According to ML-r2SCAN, OsPr₂NaO₆ (P1, no. 1) (remark: 4f moments left out) has a μ0M of 0.001 T.
According to ML-r2SCAN, AlCo₂ZrSc (Imm2, no. 44) has an elastic constant C13 of 93 GPa.
At the ML-HSE06 level, santarosaite (CuB₂O₄) shows an index of refraction of 1.80.
According to ML-r2SCAN, Cu15CoAl4 (P4/mmm) has an ε2^inter(5 eV) of 6.72.